Surrogate-model predictions

| Compound | Theory | Remark | Interfacial work of separation [J/m2] |
|---|---|---|---|
| ZnTiO3 (0001) covered by Sc (0001) | ML-estimated r2SCAN+rVV10 | this method failed a lab check: a work of adhesion's change between two substrates | 3.6 |
| P63/mmc Hf(10-11) on Im-3m Cs(110) | ML-estimated r2SCAN+rVV10 | - | 0.75 |
| Pm-3m TiRu (111)/C2/m Ni3Sn4 (001) stack | ML-estimated r2SCAN+rVV10 | - | 3.53 |
| Fm-3m Cu (100)/P213 PtAl (100) stack | ML-estimated r2SCAN+rVV10 | - | 3.16 |